In place of calculations or measurements, all entries below give a machine-learned model's estimate of what the named method would yield. Some random noise has been added.

The estimated DFT-r2SCAN data give the interfacial work of separation for an interface holding Ti at an areal density of 4.1 nm^-2 between W(110) and La₂SiO₅(1̄01) (remark: not checked against measurements) as about 1.09 J/m2.
The table lists the estimated DFT-r2SCAN relaxed separation work (lower of the values for leaving the impurity on the film or on the substrate) for Ti(0001) on ScN(001) with B at 0.40 monolayer coverage where the two meet (remark: not checked against measurements) as about 2.6 J/m2.
Using estimated r²SCAN+rVV10, we find that the relaxed interfacial work of separation for the Ni(111)/Hf-terminated SrHfO₃(101) interface after the addition of Cl at 0.21 monolayer coverage (remark: this method failed a lab check: a work of adhesion's change between two substrates) is 0.7 J/m2.
Estimated DFT-r2SCAN puts the separation energy per unit area (after relaxation, impurity kept on the side that minimizes the energy) for Pd(001) in contact with SnO₂(110) across an interface containing an amount of P equivalent to 0.55 ML (remark: not checked against measurements) at about 0.87 J/m2.
Applied to the Na(110)/TiO2-terminated SrTiO₃(001) interface with Cl at a coverage of 1.11 ML (remark: this method failed a lab check: a work of adhesion's change between two substrates), estimated r²SCAN+rVV10 gives the relaxed adhesion energy (work per area to split the interface, minimized over which surface keeps the impurity) as 1.38 J/m2.
Going by estimated DFT-r2SCAN, the relaxed work of separation (impurity left on the energetically preferred surface) for Rh(111) deposited over N at 4.8 atoms per nm² on Si-terminated La₂SiO₅(010) (remark: not checked against measurements) should be 0.7 J/m2.
For PtCoO₂(011̄2) coated with Rh(111), with C impurities at 2.9e14 cm⁻² at the boundary (remark: this method has passed no lab check, and failed one on pairs that react), estimated r²SCAN+rVV10 gives the interfacial work of separation (both surfaces relaxed, impurity retained by the one that binds it more strongly) as 2.35 J/m2.
Note that the estimated r²SCAN+rVV10 work of adhesion (energy per area to part the interface into relaxed surfaces, leaving the impurity where the energy is lower) for Sr(111)/Ta₂C(011̄1) with an amount of N equivalent to 3/4 ML between film and substrate (remark: this method has passed no lab check, and failed one on pairs that react) is 2.0 J/m2.
With estimated r²SCAN+rVV10, the separation energy per unit area (after relaxation, impurity kept on the side that minimizes the energy) for the Zn(0001)/C-terminated WC(0001) interface after the addition of Cl at 3/4 monolayer coverage (remark: this method has passed no lab check, and failed one on pairs that react) is 0.46 J/m2.
The relaxed separation work that estimated DFT-r2SCAN assigns to Ca(111) bonded to N-terminated Ta₂N(112̄1) with an amount of H equivalent to 0.38 ML in between (remark: not checked against measurements) is 1.7 J/m2.
With exchange and correlation described by estimated DFT-r2SCAN, the work of adhesion (energy per area to part the interface into relaxed surfaces, leaving the impurity where the energy is lower) for Pd(111) in contact with Mo₂C(101) across an interface containing Mg at 10.6 atoms per nm² (remark: not checked against measurements) is 2.7 J/m2.
With the estimated DFT-r2SCAN functional, the film-substrate work of separation (including relaxation, with the impurity remaining on the surface where it is more stable) for the interface between TiAl(101) and tetragonal zirconia-type HfO₂(101) containing an amount of P equivalent to 0.86 ML (remark: not checked against measurements) works out to 0.17 J/m2.
The entry for Sr(001)/LaScO₃(100) with C at a coverage of 1.50 ML between film and substrate (remark: not checked against measurements) records the estimated DFT-r2SCAN impurity-modified work of separation as about 0.6 J/m2.
Next is the interface between Pb(111) and RuB₂(110) containing 12.7 atoms of C per square nanometre (remark: this method has passed no lab check, and failed one on pairs that react), where estimated r²SCAN+rVV10 puts the work of separation (relaxed separated slabs minus the joined interface, per unit area, with the impurity on its preferred side) at 0.92 J/m2.
Going by estimated r²SCAN+rVV10, the relaxed work of separation for Ag(111)/Pd₂Si(112̄1) with 7.5e14 N atoms per square centimetre between film and substrate (remark: this method has passed no lab check, and failed one on pairs that react) should be about 1.2 J/m2.
